{"compound": "Hf5Si3 on GaN(000-1)", "method": "ML-r²SCAN", "areal energy density of the interface [J/m^2]": 0.31}
{"compound": "TaTc2", "space_group": "P63/mmc", "system": "(0001) surface", "method": "ML-r²SCAN", "γ_surf [J/m^2]": 3.03}